Machine-learning estimates, not calculations

Crystal  Symmetry  Case  Functional  Remark  Result
wurtzite ZnO  P63mc  C on the Zn sublattice paired with the As_Zn substitutional defect at nearest-neighbour distance  ML-HSE06  -  complex binding energy, As_Zn(+1) + C_Zn(+1) → As_Zn–C_Zn(+2) 0.74 eV
zirconium(IV) oxide (ZrO2)  #14  diffusion of interstitial vanadium, monoclinic, q=+5  surrogate DFT (r2SCAN)  -  migration barrier 2 eV
m-HfO2  -  La on the Hf site next to an O atom at an interstitial site  ML-HSE06  shallow levels aren't counted  thermodynamic 0/-1 level above the valence band 1.26 eV
HfZrO4  Pc  1NN complex of Y substituting for Hf with Zr at a site normally held by O, an ordered alloy  estimated HSE06  shallow levels aren't counted  +5/+3 ionization level above the VBM 2.49 eV
zinc-blende GaAs  F-43m  F on As's site next to Si on As's site  estimated HSE06  -  binding energy at E_F = mid-gap 0.65 eV
α-quartz SiO2  -  Sb at a Si site next to Zr replacing a Si atom  ML-HSE06  -  pair binding energy at total charge +1 0.08 eV
c-Si  -  first-neighbour pair formed by the Se-on-Si substitution and an extra K atom between lattice sites  ML-predicted HSE06  -  energy released by the reaction Se_Si(0) + K_i(+1) + e⁻ → Se_Si–K_i(0) 0.56 eV
wurtzite GaN  P63mc  extra, interstitial potassium atom next to a N_i interstitial  estimated HSE06  -  binding energy (positive if they attract) (K_i(+1) + N_i(0) → K_i–N_i(+1)) 0.45 eV
3C-SiC  -  complex of a chlorine atom occupying a carbon site and a silicon vacancy  ML-predicted HSE06  shallow levels aren't counted  +2/+1 level, VBM-referenced 0.9 eV
alpha-Al2O3  -  Li on Al's site next to a vacancy of Al  surrogate HSE06  shallow levels aren't counted  0/-1 charge-state transition energy above the VBM 1.61 eV
wurtzite AlN  P63mc  complex of silver on the aluminum site and a hydrogen atom at an interstitial site  surrogate HSE06  -  binding energy (positive if they attract) (Ag_Al(-1) + H_i(+1) → Ag_Al–H_i(0)) 1.52 eV
In2O3  Ia-3  interstitial carbon diffusion, bixbyite, charge -2  ML-predicted r2SCAN  -  migration barrier 2.09 eV
cubic InP  F-43m  extra, interstitial O atom beside a Si atom occupying an In site  ML-HSE06  -  binding energy (positive if they attract) (Si_In(+1) + O_i(0) → Si_In–O_i(+1)) 0.45 eV
β-Si3N4  -  V_N-Fe_i complex  ML-predicted HSE06  shallow levels aren't counted  transition level for +2/+1 relative to the VBM 1.11 eV
bixbyite Y2O3  -  interstitial Na next to interstitial O  surrogate HSE06  -  binding energy (positive if they attract) (between neutral defects) 3.41 eV
TiO2  P42/mnm  chlorine migration by the interstitial mechanism, rutile, charge +3  ML-r2SCAN  -  activation energy for migration 1.23 eV